Machine-learning estimates, not calculations

cubic CoSi2(110) grown on rock-salt HgPo(110) / ML-predicted r2SCAN+rVV10 / work of separation 1.6 J/m^2
hexagonal NiSb(10-10) grown on bcc Na(111) / ML-predicted r2SCAN+rVV10 / work of separation 1.4 J/m^2
orthorhombic ScGe(001) grown on cubic LaRh2(110) / ML-predicted r2SCAN+rVV10 / work of separation 3.3 J/m^2
cubic TiIr3(110) grown on rhombohedral SmSI(0001) / ML-predicted r2SCAN+rVV10 (remark: this method failed a lab check: work of separation) / work of separation 0.9 J/m^2
hexagonal NbAu2(10-10) grown on rhombohedral PdCoO2(01-15) / ML-predicted r2SCAN+rVV10 / work of separation 4.3 J/m^2
orthorhombic Ru5Si3(010) grown on AuCu3-type TmIn3(111) / ML-predicted r2SCAN+rVV10 / work of separation 2.8 J/m^2
orthorhombic SrBi2Ta2O9(100) grown on rhombohedral La4Ti3O12(10-14) / ML-predicted r2SCAN+rVV10 / work of separation 1.8 J/m^2
CrB-type NiB(010) grown on orthorhombic Ba3P4(110) / ML-predicted r2SCAN+rVV10 (remark: this method failed a lab check: work of separation) / work of separation 1.2 J/m^2
TiSi2(111) [Fddd] grown on tetragonal TaTe4(100) / ML-predicted r2SCAN+rVV10 / work of separation 0.6 J/m^2
orthorhombic ScGe2(021) grown on fcc Al(110) / ML-predicted r2SCAN+rVV10 / work of separation 1.8 J/m^2
Im-3m Ta(100) on Fm-3m Mg2Si(111) / ML-predicted r2SCAN+rVV10 (remark: this method failed a lab check: work of separation) / work of separation 2.3 J/m^2
hexagonal PdTe(0001) grown on cubic InP(111)B / ML-predicted r2SCAN+rVV10 (remark: this method failed a lab check: work of separation) / work of separation 1.9 J/m^2
body-centered tetragonal In(101) grown on tetragonal Ti5Se4(110) / ML-predicted r2SCAN+rVV10 / work of separation 0.9 J/m^2
C15 ScNi2(111) grown on hexagonal Sr(10-11) / ML-predicted r2SCAN+rVV10 / work of separation 2.2 J/m^2
I-42d CuInS2(110) on I4/mcm AgAuF4(110) / ML-predicted r2SCAN+rVV10 / work of separation 0.9 J/m^2
monoclinic CuAl(11-2) grown on rhombohedral NdAlO3(10-14) / ML-predicted r2SCAN+rVV10 (remark: this method failed a lab check: work of separation) / work of separation 1.4 J/m^2
tetragonal CoPt(101) grown on orthorhombic PdGe(101) / ML-predicted r2SCAN+rVV10 / work of separation 3.3 J/m^2
cubic AuZn(100) grown on trigonal BeF2(10-11) / ML-predicted r2SCAN+rVV10 (remark: this method failed a lab check: work of separation) / work of separation 0.6 J/m^2
orthorhombic V3B4(001) grown on hexagonal WB2(0001) / ML-predicted r2SCAN+rVV10 / work of separation 5.6 J/m^2
cubic LaPt2(100) grown on hexagonal Nb3Te4(10-10) / ML-predicted r2SCAN+rVV10 / work of separation 1.8 J/m^2
cubic LaSe(100) grown on orthorhombic Mo2C(101) / ML-predicted r2SCAN+rVV10 / work of separation 2.1 J/m^2
interface between Ni(001) and rhombohedral trifluoride-structured AlF3(01−12) / ML-predicted r2SCAN+rVV10 (remark: this method failed a lab check: a work of adhesion's change between two substrates) / work of separation 0.5 J/m^2
orthorhombic Y3Ge5(010) grown on tetragonal AcOCl(001) / ML-predicted r2SCAN+rVV10 (remark: this method failed a lab check: work of separation) / work of separation 0.4 J/m^2
tetragonal Ta2Ni(110) grown on cubic Li2Se(111) / ML-predicted r2SCAN+rVV10 (remark: this method failed a lab check: work of separation) / work of separation 1.4 J/m^2